Estimates, from a fitted model

# ML-estimated Debye temperature [K]
Pr3In0.99Ga0.01O: 242
tetragonal Ca5Ge4Bi5 (space group P4nc): 189
Mg4Pd7P6: 273
Sr2Al2Se5: 232
Nb2AlN: 512
Fe2.92Ge1.02Te1.96Se0.04: 213
CuRhBi3: 147
Cr0.14Ru0.86: 529